Surrogate-model predictions

compound  case  theory  migration barrier [eV]
bixbyite In2O3  migration of the Mn_{In}–V_{In} pair, q=+1  ML-predicted DFT-r2SCAN  2.75
bixbyite Sc2O3  Br_{i} migration, q=+1  estimated DFT-r2SCAN  1.68